# Machine-learning estimates for possibly hypothetical materials (not simulated directly)

Y2Fe18Si2H2C (P-1) was studied in ML-r2SCAN, where its heat of formation equals -0.1 eV/atom.

Al35N36H3 (P3m1, #156) was studied in ML-r2SCAN, where its heat of formation equals -1.5 eV/atom.